# A fitted model's guesses for materials that may not exist

ML-r²SCAN run on fcc nickel, S at infinite dilution finished: solution energy referenced to the solute's elemental chemical potential = 0.42 eV